Crystal  Theory  Remark  Electron barrier [eV]
fcc Au (110)/cubic NaCl (110) contact  ML-r²SCAN+rVV10 with HSE06 band edges  this method failed a lab check  3.04
hexagonal Mo2GaC (0001)/cubic CaS (100) contact  ML-r²SCAN+rVV10 with HSE06 band edges  this method failed a lab check  0.32
tetragonal TiAl3 (101)/orthorhombic AlGaN2 (010) [wurtzite (10-10)] contact  ML-r²SCAN+rVV10 with HSE06 band edges  this method failed a lab check  1.70
orthorhombic YSi (111)/tetragonal Si3Ge (110) [diamond structure (100)] contact  ML-r²SCAN+rVV10 with HSE06 band edges  this method failed a lab check  0.49
P6422 TaSi2(0001) on R-3c Al2O3(0001)  ML-r²SCAN+rVV10 with HSE06 band edges  this method failed a lab check  4.22
P-3m1 TiSe2(0001) on P4/nmm LaOF(001), fit 3  ML-r²SCAN+rVV10 with HSE06 band edges  this method failed a lab check  4.77
I41/amd Sn(110) on P-1 HfZrO4(110) [baddeleyite (110)], fit 4  ML-r²SCAN+rVV10 with HSE06 band edges  this method failed a lab check  1.72
cubic FeRh (100)/spinel MgIn2S4 (100) contact  ML-r²SCAN+rVV10 with HSE06 band edges  this method failed a lab check  0.49
tetragonal Hf3Si2 (100)/orthorhombic PbZrO3 (100) contact  ML-r²SCAN+rVV10 with HSE06 band edges  this method failed a lab check  1.27
fcc Cu (100)/cubic BaSnO3 (110) contact  ML-r²SCAN+rVV10 with HSE06 band edges  this method failed a lab check  -0.36
P213 CoSi(110) on P21/c Ba2TiO4(010)  ML-r²SCAN+rVV10 with HSE06 band edges  this method failed a lab check  2.67
hexagonal PdTe (10-10)/orthorhombic FeSe2 (010) contact  ML-r²SCAN+rVV10 with HSE06 band edges  this method failed a lab check  1.33
tetragonal TiAl (101)/orthorhombic Si2N2O (010) contact  ML-r²SCAN+rVV10 with HSE06 band edges  this method failed a lab check  3.53
orthorhombic FeAl3Si2 (110)/trigonal CaCd2P2 (10-11) contact  ML-r²SCAN+rVV10 with HSE06 band edges  this method failed a lab check  0.71
hexagonal WC (10-11)/tetragonal BPO4 (100) contact  ML-r²SCAN+rVV10 with HSE06 band edges  this method failed a lab check  3.01
P63/mmc Mg(0001) on Pnma MoO3(100)  ML-r²SCAN+rVV10 with HSE06 band edges  this method failed a lab check  0.12
monoclinic TaSb2 (20-1)/rhombohedral La4Ti3O12 (10-14) contact  ML-r²SCAN+rVV10 with HSE06 band edges  this method failed a lab check  1.27
cubic Nb3Sn (100)/cubic BaO (100) contact  ML-r²SCAN+rVV10 with HSE06 band edges  this method failed a lab check  0.19
C40 NbGe2 (10-10)/trigonal CaZn2As2 (0001) contact  ML-r²SCAN+rVV10 with HSE06 band edges  this method failed a lab check  0.82
Fm-3m LuS(100) on P21/c As2S3(010)  ML-r²SCAN+rVV10 with HSE06 band edges  this method failed a lab check  1.12
monoclinic CuAl (10-1)/orthorhombic PtO2 (110) contact  ML-r²SCAN+rVV10 with HSE06 band edges  this method failed a lab check  0.91
cubic LaRh2 (111)/tetragonal Rb2CaH4 (001) contact  ML-r²SCAN+rVV10 with HSE06 band edges  this method failed a lab check  0.72
trigonal Ag2F (01-11)/rhombohedral CdCl2 (0001) contact  ML-r²SCAN+rVV10 with HSE06 band edges  this method failed a lab check  0.32
Pnma Ni2Si(100) on Fm-3m CaO(100)  ML-r²SCAN+rVV10 with HSE06 band edges  this method failed a lab check  2.04
C49 ZrSi2 (010)/ilmenite-type CaSnO3 (01-12) contact, coincidence cell 2  ML-r²SCAN+rVV10 with HSE06 band edges  this method failed a lab check  0.64
hexagonal Nb2GaC (0001)/trigonal Ag2BaS2 (0001) contact  ML-r²SCAN+rVV10 with HSE06 band edges  this method failed a lab check  -0.01
tetragonal Ti5Te4 (110)/hexagonal BaNiO3 (10-10) contact  ML-r²SCAN+rVV10 with HSE06 band edges  this method failed a lab check  0.63
α-Pt2Si (101)/hexagonal MgTe (11-20) contact  ML-r²SCAN+rVV10 with HSE06 band edges  this method failed a lab check  1.74
hexagonal Co (10-10)/orthorhombic YAlO3 (001) contact  ML-r²SCAN+rVV10 with HSE06 band edges  this method failed a lab check  3.52
orthorhombic PtSi (100)/cubic Cu3TaS4 (110) contact  ML-r²SCAN+rVV10 with HSE06 band edges  this method failed a lab check  1.48
rhombohedral PdCoO2 (01-15)/cubic SrZrO3 (100) contact  ML-r²SCAN+rVV10 with HSE06 band edges  this method failed a lab check  2.59
I4/mcm Cr5B3(112) on Pbcn AlTaO4(010)  ML-r²SCAN+rVV10 with HSE06 band edges  this method failed a lab check  0.81